Surrogate-model predictions

ML-estimated r²SCAN+rVV10 predicts that Pm-3m BaMoO3(100)/P2_13 FeSi(100) (remark: this method failed a lab check: work of separation) has an interfacial work of separation of 2.44 J m⁻².